Source of all values: a machine-learned model estimating the named method's output, not calculations or measurements. Some random noise has been added.

If you need the segregation energy (dopant energy at the best interface site minus that inside the semiconductor) for In occupying one Si site where Hf5Ge3 meets Si(001) (remark: an idealized interface), ML-r2SCAN gives about -1.2 eV.
Question: For a defect pair in SiGe with Sb substituting for Si next to the O-on-Si substitution, what is the binding energy (drop in energy from two distant neutral defects to one neutral pair) in ML-HSE06? Answer: about 0.26 eV.
Next is Br at a site normally held by O in the first coordination shell of Pt at an interstitial site in In2O3, where ML-HSE06 puts the pair stabilization energy (energy saved by combining two neutral defects into a neutral complex) at 0.1 eV.
Density functional theory with ML-HSE06 puts the pair dissociation energy (energy needed to split the neutral pair into isolated neutral defects) for silicon containing a single Cl atom replacing Si and a substitutional Ag atom as nearest neighbours at 2.58 eV.
ML-r2SCAN+rVV10 puts the work of separation for Cd(0001) on B-ended aluminium diboride-type AlB2(0001) with 9.2 Zr atoms per square nanometre between them (remark: this method has passed no lab check, and failed one on pairs that react) at about 2.62 J/m².
Density functional theory with ML-HSE06 puts the defect-defect binding energy for one La atom in place of a host B atom adjacent to substitutional Si on the As site in zinc-blende BAs (remark: all defects neutral) at 0.73 eV.
The ML-HSE06 prediction for the total binding energy (fully separated minus clustered, neutral charge states throughout) of a complex of one vacancy and three Sn and one S on adjoining lattice sites in Si is about 5.0 eV.
